Values estimated by a neural network for known or invented materials (not first-principles results)

With ML-r2SCAN with HSE06 band edges, we obtain for Mg<sub>i</sub> in Lu<sub>4</sub>Be<sub>3</sub>O<sub>9</sub> (P2<sub>1</sub>/c) (growth conditions most conducive to defect formation) (remark: further charges may be stable) a formation energy with the Fermi level at midgap of 0.2 eV.